Predictions of a model fitted to DFT for possibly hypothetical materials.

With ML-r2SCAN with HSE06's shift, we obtain for amorphous Ge11S13Sn2Te74 (remark: a learned potential made the glass; this method failed a lab check) an estimated optical gap E_opt from Tauc extrapolation of 0.59 eV.